{"formula": "C10H8N2O2", "sg": "C2/c", "xc": "ML-r²SCAN+rVV10", "ΔH_f [eV atom⁻¹]": -0.14}